# Values estimated by a neural network for real and hypothetical materials (not first-principles results)

Re(0001) in contact with SnO2(110) (rutile type) was studied in ML-r2SCAN+rVV10 with HSE06 band edges, where its n-type Schottky barrier equals -0.14 eV. Within ML-r2SCAN+rVV10 with HSE06 band edges, CuAu(101) in contact with HfSiO4(101) (zircon type) is found to have an n-type Schottky barrier of 4.12 eV. Sb(0001) in contact with ZrO2(101) (tetragonal zirconia structure) was studied in ML-r2SCAN+rVV10 with HSE06 band edges, where its n-type Schottky barrier equals 1.91 eV. V(110) on Sr-ended SrZrO3(101) (orthorhombic perovskite structure) was studied in ML-r2SCAN+rVV10 with HSE06 band edges, where its n-type Schottky barrier equals 0.79 eV. Zn(0001) on Sr-ended SrHfO3(101) (orthorhombic perovskite structure) was studied in ML-r2SCAN+rVV10 with HSE06 band edges, where its n-type Schottky barrier equals 2.38 eV. Within ML-r2SCAN+rVV10 with HSE06 band edges, In(101) in contact with PbF2(110) (fluorite type) is found to have an n-type Schottky barrier of 1.96 eV. CuPd(110) in contact with AlN(11−20) (wurtzite type) was studied in ML-r2SCAN+rVV10 with HSE06 band edges, where its n-type Schottky barrier equals 3.30 eV. Rh(001) in contact with In2O3(110) (bixbyite structure) was studied in ML-r2SCAN+rVV10 with HSE06 band edges, where its n-type Schottky barrier equals 0.00 eV. Be(0001) in contact with KCl(001) (rock salt type) was studied in ML-r2SCAN+rVV10 with HSE06 band edges, where its n-type Schottky barrier equals 4.44 eV. Pt(111) in contact with PbF2(110) (fluorite type) was studied in ML-r2SCAN+rVV10 with HSE06 band edges, where its n-type Schottky barrier equals 3.34 eV. Within ML-r2SCAN+rVV10 with HSE06 band edges, RuAl(110) in contact with Al2O3(01−12) (corundum structure) is found to have an n-type Schottky barrier of 4.09 eV. Au(001) in contact with YPO4(100) (zircon type) was studied in ML-r2SCAN+rVV10 with HSE06 band edges, where its n-type Schottky barrier equals 4.18 eV. Within ML-r2SCAN+rVV10 with HSE06 band edges, Ta(110) on AlN(10−10) (wurtzite structure) is found to have an n-type Schottky barrier of 2.64 eV. Within ML-r2SCAN+rVV10 with HSE06 band edges, Na(110) in contact with BaF2(110) (fluorite type) is found to have an n-type Schottky barrier of 1.76 eV. Ta(110) in contact with Y2Si2O7(110) (thortveitite type) was studied in ML-r2SCAN+rVV10 with HSE06 band edges, where its n-type Schottky barrier equals 1.84 eV. Within ML-r2SCAN+rVV10 with HSE06 band edges, Rh(001) in contact with K-ended KMgF3(001) (cubic perovskite type) is found to have an n-type Schottky barrier of 5.71 eV. Pt(111) in contact with La2O3(0001) (A-type sesquioxide type) was studied in ML-r2SCAN+rVV10 with HSE06 band edges, where its n-type Schottky barrier equals 3.19 eV. Sn(100) on CaF2(110) (fluorite structure) was studied in ML-r2SCAN+rVV10 with HSE06 band edges, where its n-type Schottky barrier equals 4.35 eV. Re(0001) on Sr-ended SrHfO3(101) (orthorhombic perovskite structure) was studied in ML-r2SCAN+rVV10 with HSE06 band edges, where its n-type Schottky barrier equals 2.35 eV. Fe(110) in contact with NaTaO3(001) (orthorhombic perovskite type) was studied in ML-r2SCAN+rVV10 with HSE06 band edges, where its n-type Schottky barrier equals 0.15 eV. Al(001) on ZrO2(110) (polar orthorhombic hafnia structure) was studied in ML-r2SCAN+rVV10 with HSE06 band edges, where its n-type Schottky barrier equals 1.30 eV. Within ML-r2SCAN+rVV10 with HSE06 band edges, Ag(001) in contact with CaCO3(10−14) (calcite type) is found to have an n-type Schottky barrier of 3.50 eV. Within ML-r2SCAN+rVV10 with HSE06 band edges, Re(0001) on MgTiO3(10−14) (ilmenite structure) is found to have an n-type Schottky barrier of 1.12 eV. Within ML-r2SCAN+rVV10 with HSE06 band edges, Fe(110) in contact with SrO(110) (rock salt type) is found to have an n-type Schottky barrier of 1.22 eV. Within ML-r2SCAN+rVV10 with HSE06 band edges, RuAl(110) in contact with HfSiO4(101) (zircon type) is found to have an n-type Schottky barrier of 3.52 eV. Rh(111) on Zr-ended CaZrO3(010) (orthorhombic perovskite structure) was studied in ML-r2SCAN+rVV10 with HSE06 band edges, where its n-type Schottky barrier equals 2.71 eV. Ga(010) in contact with SrF2(111) (fluorite type) was studied in ML-r2SCAN+rVV10 with HSE06 band edges, where its n-type Schottky barrier equals 3.47 eV. Within ML-r2SCAN+rVV10 with HSE06 band edges, Ir(111) in contact with Hf-ended SrHfO3(101) (orthorhombic perovskite type) is found to have an n-type Schottky barrier of 3.20 eV. W(110) in contact with Ga2O3(0001) (corundum structure) was studied in ML-r2SCAN+rVV10 with HSE06 band edges, where its n-type Schottky barrier equals 1.16 eV. Within ML-r2SCAN+rVV10 with HSE06 band edges, Ir(001) in contact with NaF(110) (rock salt type) is found to have an n-type Schottky barrier of 3.98 eV. Pt3Sn(111) in contact with CaTiO3(100) (orthorhombic perovskite type) was studied in ML-r2SCAN+rVV10 with HSE06 band edges, where its n-type Schottky barrier equals 0.54 eV. Au(001) on TiO2-ended BaTiO3(001) (cubic perovskite structure) was studied in ML-r2SCAN+rVV10 with HSE06 band edges, where its n-type Schottky barrier equals 0.38 eV.